KLaAu2Sb2 (space group P4mm) was studied in ML-DFT (r2SCAN), where its elastic constant (C44) equals 15 GPa.
Within ML-DFT (r2SCAN), TiTaW2 (space group Fm-3m) is found to have an elastic constant (C44) of 58 GPa.
CsCaCu6P4 (space group I4/mmm) was studied in ML-DFT (r2SCAN), where its elastic constant (C44) equals 34 GPa.
Within ML-r2SCAN+U, Ra4Sr2As3P3O21 (space group P-1) is found to have an elastic constant (C44) of 27 GPa.
Cu4NiSi2Se7 (space group P1) was studied in ML-DFT (r2SCAN), where its elastic constant (C44) equals 37 GPa.
Within ML-r2SCAN+rVV10, Ca3YSn3Ge6As15 (space group Pm-3m) is found to have an elastic constant (C44) of 29 GPa.
Within ML-DFT (r2SCAN), Eu3Sn9Ir2Ru (space group Pm) is found to have an elastic constant (C44) of 37 GPa.
Cu3Si3Au (space group I4/mmm) was studied in ML-DFT (r2SCAN), where its elastic constant (C44) equals 43 GPa.
ScCdIn5 (space group P4/mmm) was studied in ML-DFT (r2SCAN), where its elastic constant (C44) equals 12 GPa.
Within ML-r2SCAN+U and HSE06, Ra2FeGe2O7 (space group P-421m) is found to have an elastic constant (C44) of 28 GPa.
Ti2Al3Cr2 (space group R-3m) was studied in ML-DFT (r2SCAN), where its elastic constant (C44) equals 56 GPa.
LaNb3O9 (space group C2/m) was studied in ML-DFT (r2SCAN), where its elastic constant (C44) equals 74 GPa.